Approximate values from a learned model for materials that may not exist (not first-principles results).

Pb(111) on VC(110) (rock salt structure) by ML-r2SCAN+rVV10 (remark: this method failed a lab check) -> work of separation 2.03 J/m²